Surrogate-model predictions

When Au(111) on TiO2(001) (brookite structure) is calculated with estimated r2SCAN+rVV10 (remark: this method failed a lab check: a work of adhesion's change between two substrates), the ideal work of separation is 0.64 J/m^2.
When a tetragonal FePd(001)/orthorhombic Ir3Si4(100) junction is calculated with estimated r2SCAN+rVV10, the ideal work of separation is 4.69 J/m^2.
When a tetragonal Ti4O5(001)/hexagonal ZrB2(10-11) junction is calculated with estimated r2SCAN+rVV10, the ideal work of separation is 2.89 J/m^2.
We ran estimated r2SCAN+rVV10 on a hexagonal Re(0001)/orthorhombic perovskite YScO3(110) junction (remark: this method failed a lab check: work of separation) and found that its ideal work of separation is 1.62 J/m^2.
We ran estimated r2SCAN+rVV10 on Fm-3m La(111) on R-3m Bi2Te2Se(0001) (remark: this method failed a lab check: work of separation) and found that its ideal work of separation is 1.75 J/m^2.
When a tetragonal SnF4(001)/cubic CsPbF3(110) junction is calculated with estimated r2SCAN+rVV10, the ideal work of separation is 0.27 J/m^2.
We ran estimated r2SCAN+rVV10 on a γ-Ni(100)/trigonal CaCd2P2(0001) junction (remark: this method failed a lab check: work of separation) and found that its ideal work of separation is 2.26 J/m^2.
We ran estimated r2SCAN+rVV10 on a TiSi2(010) [Cmcm]/cubic LuRh2(100) junction and found that its ideal work of separation is 4.73 J/m^2.
We ran estimated r2SCAN+rVV10 on a hexagonal Mg(10-11)/tetragonal FeF2(101) junction (remark: this method failed a lab check: work of separation) and found that its ideal work of separation is 1.74 J/m^2.
When Pnma Ru2Si(001) on P6/mmm YCu5(10-10) is calculated with estimated r2SCAN+rVV10, the ideal work of separation is 3.36 J/m^2.
We ran estimated r2SCAN+rVV10 on I4/mmm Mn3Ga(001) on Fm-3m PbTe(110) (remark: this method failed a lab check: work of separation) and found that its ideal work of separation is 1.42 J/m^2.
We ran estimated r2SCAN+rVV10 on Sc2O3(110) (bixbyite structure) with a CuPd(110) overlayer (remark: this method failed a lab check: a work of adhesion's change between two substrates) and found that its ideal work of separation is 1.21 J/m^2.
We ran estimated r2SCAN+rVV10 on P-3m1 SrMg2Bi2(10-11) on P42/mnm MgF2(100) and found that its ideal work of separation is 0.49 J/m^2.
When a tetragonal LuPO4(100)/rhombohedral Al4C3(0001) junction is calculated with estimated r2SCAN+rVV10, the ideal work of separation is 0.91 J/m^2.
We ran estimated r2SCAN+rVV10 on a tetragonal Rb2HgO2(101)/rhombohedral RbErS2(10-11) junction and found that its ideal work of separation is 0.67 J/m^2.
We ran estimated r2SCAN+rVV10 on Zr-terminated CaZrO3(010) (orthorhombic perovskite structure) with a Li(110) overlayer (remark: this method failed a lab check: a work of adhesion's change between two substrates) and found that its ideal work of separation is 1.19 J/m^2.
We ran estimated r2SCAN+rVV10 on a monoclinic TaSb2(20-1)/ζ-Fe2N-type V2C(110) junction and found that its ideal work of separation is 3.31 J/m^2.
We ran estimated r2SCAN+rVV10 on a tetragonal TaO2(100)/orthorhombic ScGe2(001) junction and found that its ideal work of separation is 1 J/m^2.
We ran estimated r2SCAN+rVV10 on a cubic TaIr3(100)/rhombohedral Ba3As2O8(01-12) junction (remark: this method failed a lab check: work of separation) and found that its ideal work of separation is 1.2 J/m^2.
When a cubic MgAg(111)/C11b TaNi2(110) junction is calculated with estimated r2SCAN+rVV10, the ideal work of separation is 2.96 J/m^2.
We ran estimated r2SCAN+rVV10 on a tetragonal ZrH2(101)/TiSi2(001) [Cmcm] junction and found that its ideal work of separation is 2.45 J/m^2.
When Pm-3m NbIr3(111) on P-3m1 MgCl2(0001) is calculated with estimated r2SCAN+rVV10 (remark: this method failed a lab check: work of separation), the ideal work of separation is 0.35 J/m^2.
We ran estimated r2SCAN+rVV10 on La(001) on TiSi2(001) (C54 structure) (remark: this method has passed no lab check, and failed one on pairs that react) and found that its ideal work of separation is 2.33 J/m^2.
When P6/mmm LaGa2(10-12) on Pm-3m AuZn(110) is calculated with estimated r2SCAN+rVV10, the ideal work of separation is 2.29 J/m^2.
When P63/mmc NiSb(0001) on P63/mmc Co(10-11) is calculated with estimated r2SCAN+rVV10, the ideal work of separation is 3.49 J/m^2.
When a hexagonal NbN(10-10)/ζ-Fe2N-type W2C(101) junction is calculated with estimated r2SCAN+rVV10, the ideal work of separation is 3.65 J/m^2.
We ran estimated r2SCAN+rVV10 on an orthorhombic Ru2Si(001)/tetragonal Ir3Si(001) junction and found that its ideal work of separation is 4.67 J/m^2.
We ran estimated r2SCAN+rVV10 on a CrSi2-type NbGe2(10-10)/CaFe2O4-type SrY2O4(001) junction (remark: this method failed a lab check: work of separation) and found that its ideal work of separation is 1.54 J/m^2.
We ran estimated r2SCAN+rVV10 on a cubic ScPt(110)/cubic LaSe(100) junction and found that its ideal work of separation is 1.3 J/m^2.
When P63/mmc Ti(0001) on P63/mmc Zr(0001) is calculated with estimated r2SCAN+rVV10, the ideal work of separation is 4.01 J/m^2.
When a cubic LaZn(110)/tetragonal HgCdTe2(100) [zincblende (110)] junction is calculated with estimated r2SCAN+rVV10 (remark: this method failed a lab check: work of separation), the ideal work of separation is 1.71 J/m^2.
We ran estimated r2SCAN+rVV10 on Pm-3n V3Sb(110) on C2/m CuAl(001) and found that its ideal work of separation is 4.23 J/m^2.